Estimated by a model fitted to DFT

With surrogate hybrid DFT (HSE06), we obtain for the Kᵢ-Sn_Ga complex in zinc-blende gallium arsenide in F4̄3m (remark: shallow levels aren't counted) a transition level (2+/0) above Ev of 1.25 eV.

Calculations on Hf on Ga's site next to Sn on Ga's site in wurtzite GaN in P63mc with ML-predicted hybrid DFT (HSE06) yield a binding energy Eb ((Hf_Ga-Sn_Ga)²⁺ formed from Hf_Ga⁺ + Sn_Ga⁺, energy released on pairing) of -0.45 eV.